Surrogate-model predictions

Y2O3 in Ia-3, I_i(-1), bixbyite by ML-predicted r2SCAN => migration barrier 1.44 eV
SrTiO3 in I4/mcm, mobile interstitial Zn with charge +3, tetragonal by ML-estimated r2SCAN => migration barrier 1.33 eV
Sc2O3 in Ia-3, diffusing Pt interstitials carrying total charge 0, bixbyite by ML-r2SCAN => migration barrier 1.5 eV
silicon, Fe(i) [+3] by surrogate r2SCAN => energy barrier for diffusion (excluding formation) 0.87 eV
HfO2 in P21/c, Se(i) in charge state -2, monoclinic by estimated HSE06 => migration enthalpy 2.01 eV
rock-salt MgO, +1 state of mobile interstitial Cl by ML-estimated r2SCAN => migration barrier 1.29 eV
TiC in Fm-3m, H_C–V_C complex, rock-salt by ML-estimated r2SCAN => migration barrier 2.59 eV
C54 TiSi2, S on the Si site paired with a Si vacancy by surrogate r2SCAN => migration barrier 0.95 eV
θ-Al2O3, vacancy-mediated As_O (V_O partner) [+1] by ML-predicted r2SCAN => energy barrier for diffusion (excluding formation) 2.86 eV
InP, mobile interstitial Te, q = 0, zinc-blende by surrogate r2SCAN => activation energy for migration 0.87 eV
BeO, Se_O + V_O complex in charge state +2, wurtzite by ML-estimated r2SCAN => kinetic barrier to long-range diffusion 3.41 eV
LiTaO3 in R3c, interstitial Nb atoms with charge +5, rhombohedral by ML-r2SCAN => rate-limiting migration barrier 3.99 eV
Si2N2O, interstitial B in the 0 charge state, orthorhombic by estimated HSE06 => activation energy for migration 1.84 eV
zinc-blende GaP, interstitial Hf atoms carrying total charge +2 by ML-predicted r2SCAN => diffusion barrier 1.58 eV
La2O3 in P-3m1, Te on the O site paired with a O vacancy, q = +2, hexagonal by ML-r2SCAN => long-range migration barrier 2.29 eV
GaN in P63mc, interstitial Cu diffusion, wurtzite, charge +2 by ML-HSE06 => migration enthalpy 1.13 eV
SiC, interstitial S in charge state -2, 4H by ML-predicted HSE06 => diffusion barrier 1.66 eV
germanium, Ru in interstitial configuration carrying total charge 0 by estimated HSE06 => energy barrier for diffusion (excluding formation) 0.71 eV
BN in F-43m, interstitially diffusing Co with charge +3, zinc-blende by ML-r2SCAN => migration barrier 3.3 eV
SiO2 in P3221, Al interstitial carrying total charge 0, α-quartz by surrogate r2SCAN => hopping barrier for long-range diffusion 1.12 eV
CaF2, Au interstitial with charge +1, fluorite-type by surrogate r2SCAN => migration barrier 1.34 eV
ZrO2 in P21/c, Te_O + V_O complex in the 0 charge state, monoclinic by ML-estimated r2SCAN => activation energy for migration 2.97 eV
GaSb, mobile interstitial Se, q = +2, zinc-blende by surrogate HSE06 => hopping barrier for long-range diffusion 1.11 eV
ZnS, vacancy-assisted As on Zn sites (with V_Zn) in the +1 charge state, zinc-blende by ML-predicted HSE06 => long-range migration barrier 2.24 eV
In2O3, Ta interstitial carrying total charge +2, bixbyite by estimated r2SCAN => kinetic barrier to long-range diffusion 1.84 eV
Cu2O, Mo_i carrying total charge +1, cuprite by estimated r2SCAN => migration barrier 0.74 eV
LaAlO3, +2 state of Ca on interstitial sites, rhombohedral by ML-estimated r2SCAN => migration enthalpy 1.51 eV
YF3 in Pnma, interstitial Zr diffusion, orthorhombic, charge +4 by estimated r2SCAN => migration barrier 2.24 eV
diamond, interstitially diffusing O, q = 0 by ML-estimated HSE06 => rate-limiting migration barrier 3.38 eV
wurtzite AlN, As_N–V_N pair in charge state +3 by estimated r2SCAN => diffusion barrier 3.29 eV
ZnO, diffusing Zr interstitials in charge state +2, wurtzite by estimated r2SCAN => migration barrier 1.14 eV
Ga2O3 in C2/m, interstitial H atom carrying total charge -1, β-phase by surrogate HSE06 => activation energy for migration 0.99 eV